Learned estimates of DFT results for possibly hypothetical materials (not first-principles results).

When tetragonal Hg2SiTe4 (space group I-4, no. 82) (evaluated at temperature T = 300 K) is calculated with ML-r²SCAN, the median phonon scattering time for heat-carrying modes is 36 ps.

We ran ML-r²SCAN on rhombohedral AlSm3O6 (space group R-3, no. 148) (evaluated at temperature T = 300 K) and found that its median phonon scattering time for heat-carrying modes is 22 ps.